Machine-learning estimates, not calculations

Q: What does surrogate r2SCAN+rVV10 give for a cubic MgSc$_{2}$S$_{4}$(100)/orthorhombic ZnAs(100) stack?
A: The work of separation is 1.14 J/m².

Q: What does surrogate r2SCAN+rVV10 give for a tetragonal PdHg(110)/hexagonal YCo$_{5}$(10-10) stack?
A: The work of separation is 2.79 J/m².

Q: What does surrogate r2SCAN+rVV10 give for a tetragonal Pt$_{2}$Si(100)/tetragonal NbP(001) stack?
A: The work of separation is 3.87 J/m².

Q: What does surrogate r2SCAN+rVV10 give for an orthorhombic AlGaN$_{2}$(100) [wurtzite (11-20)]/orthorhombic Ca$_{3}$Ti$_{2}$O$_{7}$(110) stack?
A: The work of separation is 2.59 J/m².

Task: estimate the surrogate r2SCAN+rVV10 result for a cubic AuZn(110)/orthorhombic PtSi(100) stack.
Answer: work of separation 2.47 J/m²

Task: estimate the surrogate r2SCAN+rVV10 result for a cubic YSb(100)/tetragonal Zr$_{9}$S$_{2}$(001) stack.
Answer: work of separation 1.88 J/m²

Q: What does surrogate r2SCAN+rVV10 give for P4/nmm PrOCl(001) on F-43m LuNiSb(100)?
A: The work of separation is 0.54 J/m².

Q: What does surrogate r2SCAN+rVV10 give for a tetragonal NbP(103)/orthorhombic Ca$_{2}$Ge(001) stack (remark: this method failed a lab check: work of separation)?
A: The work of separation is 1.88 J/m².

Task: estimate the surrogate r2SCAN+rVV10 result for the C40-structured VSi$_{2}$(11−21)–Mg(0001) interface (remark: this method has passed no lab check, and failed one on pairs that react).
Answer: work of separation 1.94 J/m²

Q: What does surrogate r2SCAN+rVV10 give for an orthorhombic ZnSb(100)/orthorhombic Si$_{2}$N$_{2}$O(110) stack?
A: The work of separation is 0.9 J/m².

Task: estimate the surrogate r2SCAN+rVV10 result for Im-3m Na(110) on Cmcm Gd3NbO7(111) (remark: this method failed a lab check: work of separation).
Answer: work of separation 1.16 J/m²

Q: What does surrogate r2SCAN+rVV10 give for the C49-structured HfSi$_{2}$(111)–Ir(001) interface (remark: this method has passed no lab check, and failed one on pairs that react)?
A: The work of separation is 5.31 J/m².

Q: What does surrogate r2SCAN+rVV10 give for Pm-3m NbRh3(110) on Fm-3m Co2FeGa(100)?
A: The work of separation is 5.08 J/m².

Task: estimate the surrogate r2SCAN+rVV10 result for a cubic TiRu(111)/monoclinic ZrSe$_{3}$(001) stack (remark: this method failed a lab check: work of separation).
Answer: work of separation 2.33 J/m²

Task: estimate the surrogate r2SCAN+rVV10 result for a cubic Li$_{2}$S(110)/tetragonal LaOBr(001) stack.
Answer: work of separation 0.2 J/m²

Task: estimate the surrogate r2SCAN+rVV10 result for a cubic AlSb(100)/tetragonal InGaSb$_{2}$(001) [zincblende (100)] stack.
Answer: work of separation 2.04 J/m²

Task: estimate the surrogate r2SCAN+rVV10 result for an orthorhombic VB(010)/cubic MgSc$_{2}$S$_{4}$(100) stack (remark: this method failed a lab check: work of separation).
Answer: work of separation 1.82 J/m²

Task: estimate the surrogate r2SCAN+rVV10 result for a hexagonal Mg(10-10)/cubic GaSb(100) stack (remark: this method failed a lab check: work of separation).
Answer: work of separation 1.13 J/m²

Q: What does surrogate r2SCAN+rVV10 give for a cubic Li(110)/tetragonal Hf$_{3}$Si$_{2}$(110) stack?
A: The work of separation is 2.16 J/m².

Task: estimate the surrogate r2SCAN+rVV10 result for a tetragonal Hf$_{3}$Si$_{2}$(100)/orthorhombic Si$_{2}$CN$_{4}$(100) stack (remark: this method failed a lab check: work of separation).
Answer: work of separation 2.64 J/m²

Q: What does surrogate r2SCAN+rVV10 give for a tetragonal Mo$_{3}$B$_{2}$(201)/cubic CoSi(100) stack?
A: The work of separation is 3.8 J/m².

Q: What does surrogate r2SCAN+rVV10 give for a hexagonal Ru(0001)/trigonal SnS$_{2}$(0001) stack (remark: this method failed a lab check: work of separation)?
A: The work of separation is 2.32 J/m².

Task: estimate the surrogate r2SCAN+rVV10 result for a cubic Rh(111)/cubic Co$_{2}$FeAl(111) stack.
Answer: work of separation 4.78 J/m²

Task: estimate the surrogate r2SCAN+rVV10 result for a cubic C(110)/cubic GeTe(110) stack.
Answer: work of separation 3.14 J/m²